* Ba3Ca5GeP3Au2 (space group Amm2, orthorhombic): ML-r2SCAN smallest intraband plasma frequency 0.52 eV
* LaY2Pt2 (space group Cmcm, orthorhombic): ML-r2SCAN smallest intraband plasma frequency 2.39 eV
* Y3PdPtGa2C2 (space group Amm2, orthorhombic): ML-r2SCAN smallest intraband plasma frequency 2.42 eV
* La7LuCo14B45 (space group Immm, orthorhombic): ML-r2SCAN smallest intraband plasma frequency 1.47 eV
* Mg3PdGa (space group C2/m, monoclinic): ML-r2SCAN smallest intraband plasma frequency 4.41 eV
* Y6Zn17Cu6Pd3 (space group Cmcm, orthorhombic): ML-r2SCAN smallest intraband plasma frequency 2.43 eV
* ScTa4Ga3Pd2 (space group P-3m1, trigonal): ML-r2SCAN smallest intraband plasma frequency 2.51 eV
* Na6In5GaRuRh5 (space group P4/mmm, tetragonal): ML-r2SCAN smallest intraband plasma frequency 1.98 eV
* LiPr2Ni2 (space group Immm, orthorhombic): ML-r2SCAN smallest intraband plasma frequency 2.81 eV
* Nb4ZnSe2As (space group P-6m2, hexagonal): ML-r2SCAN smallest intraband plasma frequency 2.52 eV
* LaCo4 (space group I4/mmm, tetragonal): ML-r2SCAN smallest intraband plasma frequency 2.75 eV
* Pt5Cu2Ge (space group Pbam, orthorhombic): ML-r2SCAN smallest intraband plasma frequency 3.43 eV
* Y3Ag4Pd2 (space group C2/m): ML-r2SCAN smallest intraband plasma frequency 3.31 eV
* TiMo2C3 (space group P-6m2, hexagonal): ML-r2SCAN smallest intraband plasma frequency 2.49 eV
* SrIrSb2 (space group Cmcm, orthorhombic): ML-r2SCAN smallest intraband plasma frequency 2.55 eV
* Mg2MnSiPd2 (space group Cmcm, orthorhombic): ML-r2SCAN smallest intraband plasma frequency 2.65 eV
* Mg16AuZn12 (space group Cm): ML-r2SCAN smallest intraband plasma frequency 4.19 eV
* Ca2NiPtAs4 (space group Amm2, orthorhombic): ML-r2SCAN smallest intraband plasma frequency 2.40 eV
* MgPrY2O6 (space group P4/mmm): ML-r2SCAN+U smallest intraband plasma frequency 1.38 eV
* PdPt2Sn4 (space group R-3m, rhombohedral): ML-r2SCAN smallest intraband plasma frequency 4.26 eV
* La4Al6MoRu4Au (space group I4/mmm, tetragonal): ML-r2SCAN smallest intraband plasma frequency 2.13 eV
* Ti4Fe3Co4Cu3NiIr (space group P4mm, tetragonal): ML-r2SCAN smallest intraband plasma frequency 1.89 eV
* ScAu4Ag (space group P4/mmm, tetragonal): ML-r2SCAN smallest intraband plasma frequency 4.98 eV
* Sr2MoAu4Sn3 (space group P-4m2): ML-r2SCAN smallest intraband plasma frequency 1.78 eV